Estimated by a model fitted to DFT

ML-HSE06 hybrid DFT run on α-alumina [R3̄c], defect pair of indium incorporated on the aluminum sublattice and calcium incorporated on the aluminum sublattice finished: pair binding energy for neutral defects (positive means attraction) = 0.15 eV